Estimated by a model fitted to DFT

surrogate r2SCAN+rVV10 gives tetragonal V₃B₂(201) on a rhombohedral Sr₂NBr(101̄4) substrate (remark: this method failed a lab check: work of separation) an interfacial work of separation of 1.43 J/m².

surrogate r2SCAN+rVV10 gives Ba(110) on AlF₃(112̄0) (remark: this method failed a lab check: a work of adhesion's change between two substrates) an interfacial work of separation of 0.61 J/m².